# Neural-network predictions for real and hypothetical materials (not simulated directly)

AgNiY(130) slab [No. 63] by ML-RPBE => H adsorption energy (RPBE) -0.55 eV
Mg2RuMo5S8 [P1], neutral S vacancy, S-rich by ML-r2SCAN+rVV10 => formation energy 3.55 eV
Fe2Be3Si [Fd-3m], neutral Fe vacancy, Fe-rich by ML-r2SCAN => formation energy 1.38 eV
CoDy2Ir2(010) slab [No. 71] by ML-r2SCAN => WF 3.56 eV